Estimates for ideal, clean interfaces

According to ML-estimated r²SCAN+rVV10, a Pd<sub>7</sub>Se<sub>4</sub>(100)/Au(100) junction has a work of separation of 2.1 J/m².
At the ML-estimated r²SCAN+rVV10 level, P63/mmc Nb2AlC(0001) on P6/mmm TiB2(10-12) shows a work of separation of 4.5 J/m².
According to ML-estimated r²SCAN+rVV10, a TaSe<sub>3</sub>(001)/Nb<sub>3</sub>Se<sub>4</sub>(10-10) junction has a work of separation of 1.4 J/m².
According to ML-estimated r²SCAN+rVV10, a Co<sub>2</sub>B(110)/InNbO<sub>4</sub>(010) junction (remark: this method failed a lab check: work of separation) has a work of separation of 1.9 J/m².
According to ML-estimated r²SCAN+rVV10, a Cu(100)/Cs<sub>2</sub>O(0001) junction (remark: this method failed a lab check: work of separation) has a work of separation of 0.6 J/m².
At the ML-estimated r²SCAN+rVV10 level, a NdGa<sub>2</sub>(10-12)/Mo<sub>2</sub>N(001) junction shows a work of separation of 2.7 J/m².
At the ML-estimated r²SCAN+rVV10 level, a SrBi<sub>2</sub>Ta<sub>2</sub>O<sub>9</sub>(110)/CuAlSe<sub>2</sub>(101) junction shows a work of separation of 1.3 J/m².
According to ML-estimated r²SCAN+rVV10, Cmcm CaPtO3(010) on P21/c Ba2TiO4(001) has a work of separation of 2.4 J/m².